Sr2Pt3ScSi4 (P-4m2)
functional: ML-DFT (r2SCAN)
interband ε2 (3 eV): 9

In5S8 (F-43m)
functional: ML-DFT (r2SCAN)
interband ε2 (3 eV): 1.5